Machine-learning estimates, not calculations

| compound | method | remark | work of separation [J/m²] |
|---|---|---|---|
| F-43m GaAs(111)B on P-421m BaS3(101) | ML-estimated r2SCAN+rVV10 | - | 0.9 |
| Pnma GdAlO3(100) on Fm-3m MgS(100) | ML-estimated r2SCAN+rVV10 | - | 0.85 |
| PaAs(100) on a HoTl(100) substrate | ML-estimated r2SCAN+rVV10 | - | 2.28 |
| Cmce Ga(001) on P21/m ZrSe3(001) | ML-estimated r2SCAN+rVV10 | this method failed a lab check: work of separation | 0.68 |